These calculated values have been blurred a little, so none is exact

Task: estimate the approximate HSE06 result for a complex of the B-on-Si substitution and O substituting for C at nearest-neighbour separation in 4H-SiC.
Answer: binding energy (positive if they attract) (between neutral defects) 4.04 eV

Q: What does approximate HSE06 give for the Si_Hf substitutional defect and C occupying one O site on neighbouring sites in HfZrO4 (Pc) (an ordered alloy)?
A: The binding energy (positive if they attract) (between neutral defects) is 1.73 eV.

Task: estimate the approximate HSE06 result for a complex of nitrogen replacing a germanium atom and nitrogen in place of one germanium atom in diamond-cubic Ge (Fd-3m).
Answer: binding energy (positive if they attract) (Fermi level at the conduction band's bottom) 1.29 eV

Q: What does approximate HSE06 give for a nearest-neighbor pair of a Cu_i interstitial and Al at a Hf site in baddeleyite-type HfO2 (remark: the host may rearrange around Al_Hf(+1))?
A: The binding energy when E_F lies at the host's own trapped hole's level is 0.73 eV.

Q: What does approximate HSE06 give for a nearest-neighbor pair of a H_i interstitial and magnesium on the silicon site in α-quartz SiO2 (remark: the host may rearrange around Mg_Si–H_i(+1); the host may rearrange around Mg_Si(0))?
A: The binding energy (positive if they attract) (Mg_Si(0) + H_i(+1) → Mg_Si–H_i(+1)) is 2.07 eV.

Q: What does approximate HSE06 give for a complex of As in place of one Si atom and B at a Si site in diamond cubic Si (Fd-3m)?
A: The defect-pair binding energy for As_Si(+1) + B_Si(-1) → As_Si–B_Si(0) is 0.55 eV.

Task: estimate the approximate HSE06 result for Ti on Zr's site next to Y on Zr's site in monoclinic ZrO2 (P21/c) (remark: the host may rearrange around Ti_Zr–Y_Zr(+1)).
Answer: binding energy (positive if they attract) (Ti_Zr(+1) + Y_Zr(0) → Ti_Zr–Y_Zr(+1)) 0.05 eV

Task: estimate the approximate HSE06 result for Ge on the Al site paired with Mg in place of one Al atom in α-Al2O3.
Answer: binding energy (positive if they attract) (Fermi level at mid-gap) 0.39 eV

Q: What does approximate HSE06 give for carbon in place of one oxygen atom paired with iron in place of one gallium atom in monoclinic Ga2O3 (remark: the host may rearrange around C_O–Fe_Ga(+5); C_O–Fe_Ga(+5) may not be converged)?
A: The fixed-charge binding energy (q = +5) is 1.41 eV.

Task: estimate the approximate HSE06 result for a complex of substitutional Cu on the Zn sublattice and Si substituting for Zn in wurtzite ZnO (P63mc).
Answer: binding energy (positive if they attract) (between neutral defects) 0.65 eV

Q: What does approximate HSE06 give for the H interstitial with the Ti-on-Mo substitution as its nearest neighbour in molybdenite (MoS2) (P63/mmc)?
A: The binding energy (positive if they attract) (Ti_Mo(-2) + H_i(+1) → Ti_Mo–H_i(-1)) is 1.15 eV.

Task: estimate the approximate HSE06 result for a complex of a Ge_Si substitution and a Ti atom occupying a Si site in β-Si3N4 (P63/m).
Answer: binding energy for Ge_Si(0) + Ti_Si(-1) → Ge_Si–Ti_Si(-1) -0.41 eV

Q: What does approximate HSE06 give for P on C's site next to a vacancy of C in diamond (C)?
A: The fixed-charge binding energy for P_C(+1) + v_C(0) → P_C–v_C(+1) is 3.92 eV.

Task: estimate the approximate HSE06 result for the Ga_Zn-Hf_In complex in crystalline InGaZnO4, with Ga and Zn ordered in rows.
Answer: energy released by the reaction Ga_Zn(+1) + Hf_In(+1) → Ga_Zn–Hf_In(+2) 0.19 eV

Q: What does approximate HSE06 give for the F_O-Sc_Ti complex in tetragonal SrTiO3 (remark: sensitive to the host's soft mode; the perfect host can distort, which the reference lacks)?
A: The binding energy for E_F pinned at the host's own trapped hole's level is -0.43 eV.

Q: What does approximate HSE06 give for Al on In's site next to Ga on In's site in bixbyite In2O3?
A: The energy gain upon Al_In(+1) + Ga_In(0) → Al_In–Ga_In(+1) is 0.38 eV.

Task: estimate the approximate HSE06 result for Al substituting for Ga next to In substituting for Ga in wurtzite GaN.
Answer: binding energy (positive if they attract) (between neutral defects) 0.36 eV

Q: What does approximate HSE06 give for the Li_Zn-Li_Zn pair in zinc-blende ZnSe (F-43m)?
A: The binding energy (positive if they attract) (Li_Zn(-1) + Li_Zn(-1) → Li_Zn–Li_Zn(-2)) is -0.16 eV.

Q: What does approximate HSE06 give for the nearest-neighbour pair of Ti substituting for Al and interstitial H in wurtzite AlN (P63mc)?
A: The binding energy, neutral complex from neutral partners is 3 eV.

Q: What does approximate HSE06 give for C on As's site next to interstitial Li in zinc-blende GaAs (F-43m)?
A: The binding energy (positive if they attract) (between neutral defects) is 1.51 eV.

Task: estimate the approximate HSE06 result for the Mo_W-V_W complex in 2H-WSe2 (P63/mmc).
Answer: pair binding energy for a Fermi level at mid-gap -0.1 eV